# Estimates from a network trained on simulations for possibly hypothetical materials (not simulated directly)

When CoLi$_3$Na$_2$Se$_2$Te$_2$ [Cmcm, #63] is calculated with ML-HSE06, the predicted band gap is 1.04 eV.
When NaMnTl3CdCl8 [Pcca] is calculated with ML-HSE06, the predicted band gap is 3.92 eV.
When Zn5Pt2N6 [P21212] is calculated with ML-HSE06, the predicted band gap is 0.26 eV.
When La6In5AgTe2Se12S3 [I-4] is calculated with ML-HSE06, the predicted band gap is 2.31 eV.
When Co3Ag5F14 [I41/amd] is calculated with ML-HSE06, the predicted band gap is 1.80 eV.
When NdCaSbO [P4/nmm] is calculated with ML-HSE06 (remark: 4f levels left out), the predicted band gap is 0.57 eV.
We ran ML-HSE06 on NP$_2$SeSr$_6$ [P2$_1$/c, #14] and found that its predicted band gap is 0.00 eV.
When WIrO4 [P2/c] is calculated with ML-HSE06, the predicted band gap is 0.84 eV.
When Pb3SeS5 [P21/c] is calculated with ML-HSE06, the predicted band gap is 1.78 eV.
We ran ML-HSE06 on AlInMg$_9$S$_{16}$Sn$_2$ [Amm2, #38] and found that its predicted band gap is 2.64 eV.
When Br$_3$FeFr [Pnma, #62] is calculated with ML-HSE06, the predicted band gap is 3.52 eV.
When BGaNiSiTc$_2$ [P4mm, #99] is calculated with ML-HSEsol, the predicted band gap is 0.00 eV.
We ran ML-HSE06 on H$_{16}$N$_6$O$_8$S$_2$ [C2/c, #15] and found that its predicted band gap is 6.72 eV.
We ran ML-PBE0 on Ag$_2$CuF$_8$Mn [I$\bar{4}$m2, #119] and found that its predicted band gap is 1.46 eV.
When Bi$_2$Cs$_6$Ga$_4$Mg$_3$S$_{18}$ [P2$_1$/m, #11] is calculated with ML-HSE06+D3, the predicted band gap is 2.22 eV.
When Al$_2$As$_4$CaIn$_2$Sr [R$\bar{3}$m, #166] is calculated with ML-HSE06, the predicted band gap is 0.68 eV.
When VO(AsO$_4$) (vanadyl arsenate) [Cc, #9] is calculated with ML-DD-r2SCANH with spin-orbit coupling, the predicted band gap is 4.57 eV.
We ran ML-HSE06 on As$_3$HNa$_2$ [P$\bar{6}$m2, #187] and found that its predicted band gap is 1.05 eV.
We ran ML-HSE06 on RuTe$_3$Y$_2$ [P4/nmm, #129] and found that its predicted band gap is 0.00 eV.
We ran ML-HSE06 on O$_7$Sb$_2$Sn [Cmmm, #65] and found that its predicted band gap is 2.09 eV.
When AsCsN$_4$W [P$\bar{3}$m1, #164] is calculated with ML-HSE06, the predicted band gap is 2.91 eV.
When BaCrF$_8$Sr$_2$ [P$\bar{1}$, #2] is calculated with ML-HSE06, the predicted band gap is 4.61 eV.
When CuO$_5$Ru$_2$ [I$\bar{4}$2d, #122] is calculated with ML-DD-RSH-CAM with spin-orbit coupling, the predicted band gap is 1.33 eV.
When CsK2TlI4 [Pna21] is calculated with ML-HSE06, the predicted band gap is 4.13 eV.